Within ML-r2SCAN with HSE06's shift, amorphous Si65Al35 oxynitride with 19% N (remark: a learned potential made the glass; this method failed a lab check) is found to have a predicted Tauc gap of 5.8 eV.
amorphous Al50Si42Sr8 oxynitride with 8% N was studied in an ML model of a learned potential, where its density equals 2.8 g/cm³.